Surrogate-model predictions for materials that may not exist (not calculations)

Fr4Cs6V5Ag5Te20 (R3) / ML-r2SCAN+rVV10 shifted to the HSE06 gap / 589 nm birefringence: 0.3
Cs₆Ac₂YBi₃O₁₂ (P1̄) / ML-r2SCAN+rVV10 shifted to the HSE06 gap / 589 nm birefringence: 0.05